Rough figures, taken from calculations and perturbed at random

When a nearest-neighbor pair of yttrium in place of one zirconium atom and carbon replacing an oxygen atom in monoclinic ZrO2 is calculated with approximate HSE06, the ε(-1/-3) above the valence band maximum is 3.19 eV.
We ran approximate HSE06 on the first-neighbour pair formed by interstitial O and W on the Hf sublattice in monoclinic HfO2 (remark: W_Hf–O_i(-2) is lower with its parts further apart; the host may rearrange around W_Hf–O_i(-3)) and found that its (-2/-3) level measured from the valence band maximum is 4.9 eV.
When the 1NN complex of C at a site normally held by O with the Zn-on-Ga substitution in β-Ga2O3 (space group C2/m) is calculated with approximate HSE06 (remark: the host may rearrange around C_O–Zn_Ga(+5); C_O–Zn_Ga(+5) may not be converged), the transition level above valence band (+5/+3) is 1.52 eV.
We ran approximate HSE06 on N on P's site next to a vacancy of Ga in zinc-blende GaP (remark: N_P–v_Ga(+1) can rearrange into a lower defect; the host may rearrange around N_P–v_Ga(+1); N_P–v_Ga can rearrange into a lower defect; at or just beyond a band edge in HSE06) and found that its +1/0 charge-state transition energy above the VBM is 0.06 eV.
When nitrogen at an oxygen site in anatase TiO2 is calculated with approximate HSE06 (remark: the host may rearrange around N_O(+7); N_O(+7) may not be converged), the ε(+7/+5) above the valence band maximum is 1.78 eV.
When the F_i-H_i complex in InGaZnO4 (space group P2/m) (an ordered alloy) is calculated with approximate HSE06 (remark: F_i–H_i(+2) is lower with its parts further apart; the host may rearrange around F_i–H_i(+2)), the E(+2/+1) − E_VBM is 0.21 eV.
When the Au_Si substitutional defect immediately neighbouring substitutional S on the Si site in diamond cubic Si (space group Fd-3m) is calculated with approximate HSE06, the 0/-1 ionization level above the VBM is 0.94 eV.
We ran approximate HSE06 on a complex of P on the N site and a missing Ga atom in wurtzite GaN (remark: P_N–v_Ga(0) can rearrange into a lower defect; P_N–v_Ga can rearrange into a lower defect) and found that its thermodynamic charge transition level (0/-1) from the valence band is 1.39 eV.